{"compound": "amorphous P0.8Y0.2O2.3 on top of 4H-SiC", "method": "ML-r2SCAN with hybrid band edges", "remark": "a learned potential made the glass; this method failed a lab check", "electron barrier [eV]": 4.2}
{"compound": "amorphous Zr0.8Ga0.2O1.9 on top of GaAs", "method": "ML-r2SCAN with hybrid band edges", "remark": "a learned potential made the glass; this method failed a lab check", "electron barrier [eV]": 1.5}
{"compound": "amorphous ZnO on top of Si", "method": "ML-r2SCAN with hybrid band edges", "remark": "a learned potential made the glass; this method failed a lab check", "electron barrier [eV]": -0.9}
{"compound": "amorphous AlN on top of SiGe", "method": "ML-r2SCAN with hybrid band edges", "remark": "a learned potential made the glass; this method failed a lab check", "electron barrier [eV]": 1.2}